# Output of a DFT surrogate for known or invented materials

ML-r²SCAN run on SrY2Ag3 (space group Cmcm) finished: 700–1350 nm absorption cross section per volume of a sphere in water in the small-particle limit = 7.47 μm²/μm³
ML-r²SCAN run on Zn5Sc4Y (space group P4/mmm) finished: elastic stiffness C66 = 71.8 GPa
ML-r2SCAN+rVV10 run on PmRb3P2S8 (space group P2_1) (remark: 4f levels left out) finished: pressure derivative of the band gap = -81 meV/GPa
ML-r2SCAN with HSE06 band edges run on Mg3Ag6P4S16 (space group Pc), sulfur-on-silver antisite defect, growth conditions giving the lowest defect formation energy (remark: further charges may be stable) finished: formation energy E_f of the defect with charge 0 for a Fermi level at the top of the valence band = 1.45 eV
ML-r2SCAN and HSE06 run on La3NaO7 (space group Amm2) finished: magnitude of the hydrostatic piezoelectric coefficient d_h = 1.27 pC/N
ML-r2SCAN+rVV10 run on ScSrRbCl6 (space group P-31c), 300 K finished: κ_ph = 0.52 W/m·K
ML-r²SCAN run on ZnSrGe3O8 (space group P1) finished: energy offset of the second conduction band from the first = 2.65 eV
ML-r²SCAN run on Zr4La3Ca (space group P4/mmm) finished: energy of cohesion = 4.42 eV per atom